About these data: all values are estimated by a machine-learned model of the named method and are neither calculated nor measured. Some random noise has been added.

Q: What is the surrogate HSE06 binding energy (energy released when two neutral defects form a neutral pair) for zinc-blende GaAs containing an extra Zn atom between lattice sites and Pt at a site normally held by Ga as nearest neighbours? A: about 1.4 eV.
For Sc at a site normally held by Ga and a single Fe atom replacing Ga in adjacent positions in the zinc-blende GaAs lattice, the surrogate HSE06 pair binding energy (neutral charge states, negative if unbound) is about 0.5 eV.
The table lists the surrogate HSE06 neutral binding energy (referenced to the two isolated neutral defects, positive if pairing is favoured) for a defect pair in tetragonal SrTiO3 with the Na-on-Ti substitution next to an extra Pt atom between lattice sites as 4.84 eV.
[surrogate HSE06] The neutral-pair binding energy (positive when the pair is more stable than its separate neutral parts) for the first-neighbour pair formed by substitutional Ag on the Al site and the F interstitial in θ-Al2O3 is 1.2 eV.
In the surrogate HSE06 description of the Bi-on-Ce substitution paired with Te on the O sublattice at nearest-neighbour distance in fluorite CeO2, the binding energy (cost of moving the two defects far apart, all species neutral) is 0.6 eV.
For a system consisting of the first-neighbour pair formed by an extra Zn atom between lattice sites and the Na-on-Al substitution in Al2O3 (R-3c), the surrogate HSE06 defect-pair binding energy (all species neutral, positive for attraction) is about 7.5 eV.
For an extra Co atom on the monolayer next to Bi on the S sublattice in monolayer WS2 (remark: all defects neutral), the surrogate HSE06 binding energy is 1.2 eV.
The surrogate HSE06 number for the neutral-state binding energy of the first-neighbour pair formed by an interstitial Cr atom and N substituting for Se in ZnSe (F-43m) is 3.3 eV.
Property: defect binding energy (pair and separate parts all uncharged, positive means bound); system: the nearest-neighbour configuration of Si substituting for O and W on the Ge sublattice in rutile GeO2; surrogate HSE06 value: about -1.4 eV.
Turning to the product of a single Fe interstitial falling into the O vacancy in SnO (P4/nmm), the surrogate HSE06 neutral-pair binding energy amounts to 0.4 eV.
Density functional theory with surrogate HSE06 puts the neutral binding energy (referenced to the two isolated neutral defects, positive if pairing is favoured) for Pt on the Si sublattice adjacent to Cu on the Si sublattice in SiC (F-43m) at 1.6 eV.
The surrogate HSE06 complex binding energy (sum of the two neutral formation energies minus that of the neutral pair) for a single Cu interstitial next to a single Pd atom replacing Sn in SnO (P4/nmm) is about 1.18 eV.
Using surrogate HSE06, we find that the defect-pair binding energy for Bi at a site normally held by Si next to O at an interstitial site in 3C-SiC (remark: all defects neutral) is 1.9 eV.
For the 1NN complex of one O atom in place of a host S atom with Zn at a site normally held by W in monolayer WS2, the surrogate HSE06 pairing energy (isolated neutral defects minus neutral pair, positive if bound) is about 0.5 eV.
The surrogate HSE06 functional places the defect-defect binding energy for Sn substituting for Zr directly beside an interstitial H atom in zircon, ZrSiO4 (remark: all defects neutral) at about 0.96 eV.
Within the surrogate HSE06 approximation, the binding energy (neutral pair relative to its separate neutral parts, positive if bound) for the 1NN complex of F occupying one O site with Ni at an interstitial site in CeO2 takes the value about 0.6 eV.
If you need the pair stabilization energy (energy saved by combining two neutral defects into a neutral complex) for a vacancy on the Al sublattice immediately neighbouring the Ca-on-Al substitution in AlAs, surrogate HSE06 gives 0.77 eV.
